Machine-learning estimates for known or invented materials (not simulated directly).

a-GeS9; ML-r²SCAN+rVV10 (remark: a learned potential made the glass); gravimetric density: 2.22 g/cm³
Rb2Co(SO4)2·6H2O (P21/c, no. 14); ML-r²SCAN; rigidity modulus: 10.1 GPa
K(110)–YF3(010) interface; ML-r²SCAN+rVV10 (remark: this method failed a lab check); W_sep: 0.24 J/m2
CsPt2Se3 (R-3m, no. 166), at 300 K; ML-r²SCAN; lattice thermal conductivity κ_pure of isotopically pure material: 2.43 W m⁻¹ K⁻¹
amorphous Ta53Zr47 oxide; ML-r²SCAN+rVV10 (remark: a learned potential made the glass); gravimetric density: 6.85 g/cm³
Sr3Sb2S8 (R-3m, no. 166), (0001) slab; ML-r²SCAN+rVV10; surface energy γ: 0.38 J/m2
Bi2Te2S(0001)/BiNbO4(010); ML-r²SCAN+rVV10 with HSE06 band edges; ΔEv (Bi2Te2S relative to BiNbO4): 0.68 eV
amorphous Sc84Pb16; ML-r²SCAN (remark: a learned potential made the glass; the modulus is about 15% above a fully relaxed glass's); elastic modulus (E): 56 GPa
La3CoSi3 (C2/m, no. 12), Co/Si site exchange, charge: 0; ML-r²SCAN; E_f (close antisite pair): 1.44 eV
K2CdGeSe4 (I-42m, no. 121); ML-r²SCAN+rVV10; effective mass of electrons: 0.44 m0
CaYCuTe2S (Cmcm, no. 63), Cu vacancy hopping, ion charge: 1, path: the easiest; ML-r²SCAN on a learned potential's paths; activation energy for migration: 0.67 eV
P2O3 (P4/mbm); ML-HSE; predicted bandgap: 3.94 eV